Neural-network predictions for possibly hypothetical materials (not simulated directly).

Crystal	Symmetry	Functional	D(E<sub>F</sub>) [per eV per atom]
CuCo<sub>2</sub>La<sub>6</sub>Te<sub>12</sub>	C2/m, No. 12	ML-DFT-r2SCAN	0.170